Predictions of a model fitted to DFT for real and hypothetical materials:

A vacant Si site in Cu₂Se₂SiTe₂Zn (C2) (under the most favorable growth conditions for the defect) was studied in ML-r2SCAN with HSE06 band edges (remark: further charges may be stable), where its formation energy for E_F in the middle of the band gap equals 2.30 eV. Within ML-r2SCAN+rVV10 with HSE06 band edges, a C-on-Bi substitution in Au₃Bi₄Sm₃ (I-43d) (under the most favorable growth conditions for the defect) (remark: further charges may be stable) is found to have a formation energy for E_F in the middle of the band gap of 4.27 eV. A vacant O site in O₁₆Sn₃Ti₂Zr₃ (P2₁2₁2) (under the most favorable growth conditions for the defect) was studied in ML-r2SCAN with HSE06 band edges (remark: further charges may be stable), where its formation energy for E_F in the middle of the band gap equals -0.03 eV. A Sn-on-In substitution in CaF₅In (C2/c) (under the most favorable growth conditions for the defect) was studied in ML-r2SCAN with HSE06 band edges (remark: further charges may be stable), where its formation energy for E_F in the middle of the band gap equals -0.93 eV. A Li-on-Sr substitution in beta-strontium imide (under the most favorable growth conditions for the defect) was studied in ML-r2SCAN with HSE06 band edges (remark: further charges may be stable), where its formation energy for E_F in the middle of the band gap equals 1.19 eV. A F-on-Se substitution in La₁₀Se₁₉ (P4₂/n) (under the most favorable growth conditions for the defect) was studied in ML-r2SCAN+rVV10 with HSE06 band edges (remark: further charges may be stable), where its formation energy for E_F in the middle of the band gap equals 1.13 eV. Within an ML model of the study of a defect (r2SCAN+rVV10, against HSE06's band edges), an Ag-on-Al substitution in Al₂AsSb (I-42d) (remark: further charges may be stable) is found to have a formation energy of the defect with the Fermi level at mid-gap, under growth conditions that favour it of 1.64 eV. Within ML-r2SCAN+rVV10 with HSE06 band edges, Hf on Pd's site in Cd4Sn3Te6Pd3 (R3) (in the growth that favours it most) (remark: further charges may be stable) is found to have a formation energy for E_F in the middle of the band gap of 2.39 eV. Within ML-r2SCAN with HSE06 band edges, Pb on Bi's site in BaBi2B4O10 (P21/c) (in the growth that favours it most) (remark: further charges may be stable) is found to have a formation energy for E_F in the middle of the band gap of 0.07 eV. Within ML-r2SCAN+rVV10 with HSE06 band edges, Al on Ge's site in MgCdGe2As4 (I-4) (in the growth that favours it most) (remark: further charges may be stable) is found to have a formation energy for E_F in the middle of the band gap of 0.31 eV. A H interstitial in Al₅In₃O₁₆Zn₄ (R32) was studied in an ML model of the study of a defect (r2SCAN, against HSE06's band edges) (remark: further charges may be stable), where its formation energy of the defect with the Fermi level at mid-gap, under growth conditions that favour it equals 0.33 eV. Within an ML model of the study of a defect (r2SCAN, against HSE06's band edges), interstitial H in CdSe (P63mc) (remark: further charges may be stable) is found to have a formation energy of the defect with the Fermi level at mid-gap, under growth conditions that favour it of 1.42 eV. A Sm-on-La substitution in La₂O₅Pd₂ (P4₂/m) (under the most favorable growth conditions for the defect) was studied in ML-r2SCAN with HSE06 band edges (remark: further charges may be stable), where its formation energy for E_F in the middle of the band gap equals 0.11 eV. Within ML-r2SCAN with HSE06 band edges, a C-on-O substitution in lithium ditungstate (P-1) (under the most favorable growth conditions for the defect) (remark: further charges may be stable) is found to have a formation energy for E_F in the middle of the band gap of 4.23 eV. A F-on-Te substitution in CdMgTe₂ (I-42d) (under the most favorable growth conditions for the defect) was studied in ML-r2SCAN+rVV10 with HSE06 band edges (remark: further charges may be stable), where its formation energy for E_F in the middle of the band gap equals 1.81 eV. Within ML-r2SCAN with HSE06 band edges, a N-on-O substitution in GeO₈Sn₃ (Immm) (under the most favorable growth conditions for the defect) (remark: further charges may be stable) is found to have a formation energy for E_F in the middle of the band gap of 2.65 eV. Within ML-r2SCAN+rVV10 with HSE06 band edges, a Mg antisite on the Ag site in AgInMg₂Te₄ (I-42m) (under the most favorable growth conditions for the defect) (remark: further charges may be stable) is found to have a formation energy for E_F in the middle of the band gap of 0.18 eV. Within ML-r2SCAN with HSE06 band edges, a Pd-on-Zr substitution in O₈P₂SrZr (P-1) (under the most favorable growth conditions for the defect) (remark: further charges may be stable) is found to have a formation energy for E_F in the middle of the band gap of 1.34 eV. Within ML-r2SCAN with HSE06 band edges, F on O's site in GeSi2O6 (C2/c) (in the growth that favours it most) (remark: further charges may be stable) is found to have a formation energy for E_F in the middle of the band gap of 1.06 eV. Li on Sr's site in Sr4AlNbO8 (P21/c) (in the growth that favours it most) was studied in ML-r2SCAN with HSE06 band edges (remark: further charges may be stable), where its formation energy for E_F in the middle of the band gap equals 0.68 eV. Within ML-r2SCAN+rVV10 with HSE06 band edges, a W antisite on the S site in tungsten disulfide (R3m) (under the most favorable growth conditions for the defect) (remark: further charges may be stable) is found to have a formation energy for E_F in the middle of the band gap of 5.13 eV. A B interstitial in DyInS₂ (R-3m) was studied in an ML model of the study of a defect (r2SCAN+rVV10, against HSE06's band edges) (remark: further charges may be stable), where its formation energy of the defect with the Fermi level at mid-gap, under growth conditions that favour it equals 3.30 eV. Within an ML model of the study of a defect (r2SCAN+rVV10, against HSE06's band edges), a Te-on-Sb substitution in LaLi₆Sb₃ (R-3m) (remark: further charges may be stable) is found to have a formation energy of the defect with the Fermi level at mid-gap, under growth conditions that favour it of 0.09 eV. A H-on-O substitution in Ag₂HfMgO₄ (P2/m) was studied in an ML model of the study of a defect (r2SCAN, against HSE06's band edges) (remark: further charges may be stable), where its formation energy of the defect with the Fermi level at mid-gap, under growth conditions that favour it equals 2.94 eV.